1. fcc Cu (110) grown on rock-salt MgO (100), lattice match 2: ML-r²SCAN+rVV10 (remark: this method failed a lab check) interfacial work of separation 0.92 J/m^2
2. GeSn (12.5% Sn)–InAlAs (6.25% In) heterointerface grown on Ge0.9Sn0.1(001): ML-HSE06 + spin-orbit coupling (remark: this method failed a lab check) electron barrier from Ge0.875Sn0.125 into In0.0625Al0.9375As 0.28 eV
3. monolayer SnSe on Ag(110): ML-r²SCAN+rVV10 unrelaxed W_sep 0.95 J/m^2
4. a-Al0.95Si0.05O1.52: ML-DFT-r2SCAN (remark: a learned potential made the glass) static dielectric constant 8.3